ML-r2SCAN predicts that a (210)-oriented B2 NiBe surface has a work function Φ of 4.6 eV. ML-r2SCAN gives a (12-38)-oriented Zr3Rh4Ge surface [R-3m] a work function Φ of 3.8 eV. ML-r2SCAN gives a (001)-oriented Ca6Ir2In surface [Immm] a work function Φ of 2.9 eV. ML-r2SCAN predicts that a (110)-oriented NiPt3 surface [I4/mmm] has a work function Φ of 5.2 eV. ML-r2SCAN gives a (02-21)-oriented Th2P surface [R-3m] a work function Φ of 3.0 eV. ML-r2SCAN predicts that a (110)-oriented TiSc2Si2 surface [P4/mbm] has a work function Φ of 3.3 eV. ML-r2SCAN gives the (31-1) surface of Mg4Cd2O [C2/m] a work function Φ of 3.6 eV. ML-r2SCAN predicts that a (0001)-oriented Mn3Ni2Pt surface [P-3m1] has a work function Φ of 4.1 eV. ML-r2SCAN+rVV10 predicts that a (111)-oriented Sc6Mg2C surface [Fm-3m] has a work function Φ of 4.0 eV. ML-r2SCAN+rVV10 predicts that a (10-12)-oriented Ga2Te surface [P63/mmc] has a work function Φ of 4.3 eV. ML-r2SCAN predicts that a (2-12)-oriented CaSc8Co4Si10 surface [P1] has a work function Φ of 3.7 eV. ML-r2SCAN predicts that a (10-10)-oriented YPdSn surface [P-62m] has a work function Φ of 3.7 eV. ML-r2SCAN gives the (321) surface of La5Ge3N [I4/mcm] a work function Φ of 2.4 eV. ML-r2SCAN predicts that the (201) surface of Mo3Ga [P4/mmm] has a work function Φ of 4.4 eV. ML-r2SCAN gives the (20-23) surface of Hf2V3Co [P63/mmc] a work function Φ of 3.7 eV. ML-r2SCAN+rVV10 gives a (01-1)-oriented GeRu2O7 surface [P-1] a work function Φ of 6.8 eV.